Throughout this document, values are a machine-learned model's estimates of what the named functional would produce, not calculations or measurements. Some random noise has been added.

In ML-estimated HSE, the cluster binding energy (isolated neutral vacancy and dopants minus the neutral cluster) associated with the vacancy-centred Bi2InV cluster in diamond cubic elemental silicon is 5.25 eV.
With exchange and correlation described by ML-estimated HSE, the stepwise interstitial binding energy for interstitial Ru added to the dopant-decorated vacancy BV in diamond-cubic germanium (remark: all defects neutral) is about 4.8 eV.
Modelling C on Ge's site next to Re on Ge's site in diamond-cubic Ge (Fd-3m) with ML-estimated HSE, one finds that the binding energy for neutral pair from neutral constituents (positive if bound) is 1.3 eV.
The table lists the ML-estimated HSE incremental interstitial binding energy for the defect in diamond cubic Si (Fd-3m) made by adding F at an interstitial site to the vacancy-centred In3V cluster (remark: all defects neutral) as 2.8 eV.
For a defect pair of a substitutional H dopant and the Cl interstitial (H_{Si}–Cl_{i}) in Si, the binding energy (positive if they attract) (between neutral defects) at the ML-estimated HSE level of theory is 3.29 eV.
For a single Ni interstitial trapped by a monovacancy with four N substituted in its first shell in diamond-cubic Ge (Fd-3m) (remark: all defects neutral), we find the ML-estimated HSE binding energy of the added interstitial to be 0.3 eV.
ML-estimated HSE | the As4V cluster in Ge (germanium) | total binding energy (energy released on assembling the neutral cluster from isolated neutral defects) | about 6.4 eV
The E$_b$ (isolated defects minus complex) for neutral pair from neutral constituents obtained with ML-estimated HSE for a defect pair of a substitutional gallium atom and a substitutional cobalt atom ($\mathrm{Ga_{Ge}}$–$\mathrm{Co_{Ge}}$) in α-germanium is 0.1 eV.
Here the trap binding energy (last interstitial only, all species neutral, positive if trapped) for one Nb atom in an interstitial position attached to a vacant site bordered by two Se in substitutional positions in diamond cubic Si (Fd-3m) is given by ML-estimated HSE as about 1.9 eV.
Applied to a gold-on-germanium substitution adjacent to interstitial oxygen in zincblende Si0.5Ge0.5 (chemically ordered alloy), ML-estimated HSE gives the binding energy (> 0 is attractive) for neutral pair from neutral constituents as about 0.1 eV.
ML-estimated HSE pairing energy (neutral pair from neutral constituents, positive means attraction) for the P–Li complex (P_{Ge}–Li_{i}) in Ge (germanium): about 0.4 eV.
For the incremental interstitial binding energy for the complex formed when one O atom in an interstitial position joins the vacancy-dopant cluster S2V in germanium (remark: all defects neutral), the ML-estimated HSE value is 1.8 eV.
Method: ML-estimated HSE; property: pairing energy (energy released on pairing) for neutral pair from neutral constituents; structure: Zn substituting for Ge neighboring Sc substituting for Ge in zinc-blende SiGe (F-43m, ordered alloy structure); value: 0.7 eV.
With exchange and correlation described by ML-estimated HSE, the binding energy (positive if they attract) (between neutral defects) for Al on Si's site next to Mo on Si's site in diamond cubic Si (Fd-3m) is 0.1 eV.
Note on Re<sub>Ge</sub>-Na<sub>Ge</sub> in zinc-blende Si<sub>0.5</sub>Ge<sub>0.5</sub> (an ordered alloy): binding energy E<sub>b</sub> (positive if bound) for neutral pair from neutral constituents with ML-estimated HSE is 1.0 eV.
At the ML-estimated HSE level, the Eb (> 0 is attractive) for neutral pair from neutral constituents for the complex formed by silver replacing silicon and the palladium interstitial (Ag(Si)–Pd(i)) in zinc-blende SiGe (F-43m, #216, ordered alloy) is about 1.0 eV.
